Rough figures, taken from calculations and perturbed at random.

We report the approximate dielectric-dependent hybrid with spin–orbit coupling electron barrier from the first layer into the second for AgTaxNb1−xO3 (x = 0.75)/K0.5Na0.5Ta0.75Nb0.25O3, coherently strained to (001)-oriented AgTa0.75Nb0.25O3 (remark: this method failed a lab check: barrier for electrons) as -0.1 eV.
For a vertical WTeSe/MoxW1−xSe2 (x = 0.25) heterostructure of monolayers (remark: this method failed a lab check: barrier for holes), the hole barrier from the lower sheet into the upper at the approximate r2SCAN+rVV10 with HSE06 band edges level of theory is 0.6 eV.
The predicted work of separation for a cubic SrHg(100)/orthorhombic CaB2O4(101) junction (remark: this method failed a lab check: work of separation), using approximate r2SCAN+rVV10, is 0.5 J/m².
The approximate r2SCAN+rVV10 with HSE06 band edges functional places the hole barrier from the lower sheet into the upper for a vertical BN/PtO2 heterostructure of monolayers (remark: this method failed a lab check: barrier for holes) at about -1.98 eV.
For reference, the approximate DFT-r2SCAN segregation energy per defect for a Σ19(116) Ir grain boundary in its second form containing a compressed-site monovacancy is -1.20 eV.
If you need the segregation energy (from the interior of Si) for arsenic substituted for germanium or silicon at the interface of Si0.5Ge0.5 grown on Si(111) (1.95×10¹⁴ atoms/cm²) (remark: the alloy is an ordered stand-in), approximate DFT-r2SCAN gives about -0.01 eV.
For Ni_i diffusion in orthorhombic disilicon dinitride oxide (Cmc2_1, q = 0), the migration barrier (along [0 0 1]) expected from approximate DFT-r2SCAN is about 0.85 eV.
Evaluating the binding energy (positive if they attract) (between neutral defects) for silicon on the hafnium site adjacent to lanthanum on the zirconium site in ordered Hf0.5Zr0.5O2 (Pc, ordered alloy structure) with approximate DFT-HSE06 gives about 0.6 eV.
The short answer is that the approximate HSE06 with spin–orbit coupling shift of the electron barrier for In for Si in plane 4 (site 1, with 4 Si as neighbours) at a contact of amorphous Pt0.50Si0.50 on Si, sample 1 is 0.03 eV.
